ML-r2SCAN meta-GGA gives Rh2RuGe3 [P63/mmc] a resistivity times mean free path of 12 ×10⁻¹⁶ Ω m². ML-r2SCAN meta-GGA predicts that SrLa3Ga6Se2 [P3m1] has a resistivity times mean free path of 36 ×10⁻¹⁶ Ω m². ML-r2SCAN meta-GGA predicts that Eu5Ti2Ge3B6N21 [P4mm] has a resistivity times mean free path of 167 ×10⁻¹⁶ Ω m². ML-r2SCAN meta-GGA predicts that Ca3Al2Sn3 [Pnma] has a resistivity times mean free path of 269 ×10⁻¹⁶ Ω m². ML-r2SCAN meta-GGA gives YSiAl3 [I4mm] a resistivity times mean free path of 12 ×10⁻¹⁶ Ω m². ML-r2SCAN meta-GGA predicts that Rh3ZnIn2 [P4/mmm] has a resistivity times mean free path of 19 ×10⁻¹⁶ Ω m². ML-r2SCAN meta-GGA gives Ba2Eu3AlAg3Bi4Pd2 [I4/mmm] a resistivity times mean free path of 50 ×10⁻¹⁶ Ω m². ML-r2SCAN+rVV10 predicts that Pt33Te31 [R3m] has a resistivity times mean free path of 33 ×10⁻¹⁶ Ω m². ML-r2SCAN meta-GGA gives ZrSrZn14 [I-43m] a resistivity times mean free path of 22 ×10⁻¹⁶ Ω m². ML-r2SCAN meta-GGA gives ordered SrIn2Ga1.5Al0.5 [P-4m2] a resistivity times mean free path of 28 ×10⁻¹⁶ Ω m². ML-r2SCAN meta-GGA predicts that Zr6Sn2P [P-62m] has a resistivity times mean free path of 34 ×10⁻¹⁶ Ω m². ML-r2SCAN meta-GGA gives Ni2PtCo5 [I4/mmm] a resistivity times mean free path of 8 ×10⁻¹⁶ Ω m². ML-r2SCAN meta-GGA gives ScSi7Ru2Pt5Rh8 [I4mm] a resistivity times mean free path of 22 ×10⁻¹⁶ Ω m². ML-r2SCAN meta-GGA predicts that AgHf4Se8 [F-43m] has a resistivity times mean free path of 41 ×10⁻¹⁶ Ω m². ML-r2SCAN meta-GGA predicts that BaOs2As2 [I4/mmm] has a resistivity times mean free path of 24 ×10⁻¹⁶ Ω m². ML-r2SCAN meta-GGA gives Ti6ZrIr5 [Cmmm] a resistivity times mean free path of 14 ×10⁻¹⁶ Ω m². ML-r2SCAN meta-GGA predicts that Ru2MnIn [Fm-3m] has a resistivity times mean free path of 21 ×10⁻¹⁶ Ω m². ML-r2SCAN meta-GGA gives Sr2Al10PtRh [Amm2] a resistivity times mean free path of 21 ×10⁻¹⁶ Ω m². ML-r2SCAN meta-GGA predicts that Mg4Mn3Ga3 [Im-3] has a resistivity times mean free path of 29 ×10⁻¹⁶ Ω m². ML-r2SCAN meta-GGA gives LaMg4Ge [Cmmm] a resistivity times mean free path of 23 ×10⁻¹⁶ Ω m². ML-r2SCAN meta-GGA gives Ta3W2Mo2 [P63/mmc] a resistivity times mean free path of 10 ×10⁻¹⁶ Ω m². ML-r2SCAN meta-GGA predicts that CePt2B2C [I4/mmm] has a resistivity times mean free path of 15 ×10⁻¹⁶ Ω m². ML-r2SCAN meta-GGA gives Ti4CrGe3 [P-31m] a resistivity times mean free path of 26 ×10⁻¹⁶ Ω m². ML-r2SCAN meta-GGA predicts that SmCo2B2 [I4/mmm] has a resistivity times mean free path of 15 ×10⁻¹⁶ Ω m².